Surrogate-model predictions

{"compound": "P6_3/mmc Co(10-10) on a Pbam Ru5Si3(100) substrate", "method": "surrogate r2SCAN+rVV10", "work of separation [J/m²]": 4.52}
{"compound": "P-3m1 Nd2O2Se(01-11) on a Fm-3m MnSe(100) substrate", "method": "surrogate r2SCAN+rVV10", "work of separation [J/m²]": 1.02}
{"compound": "Fm-3m ScB12(110) on a C2/c BiVO4(010) substrate", "method": "surrogate r2SCAN+rVV10", "remark": "this method failed a lab check: work of separation", "work of separation [J/m²]": 2.25}
{"compound": "P6/mmm TaB2(10-12) on a Fd-3m Ge(100) substrate", "method": "surrogate r2SCAN+rVV10", "remark": "this method failed a lab check: work of separation", "work of separation [J/m²]": 2.65}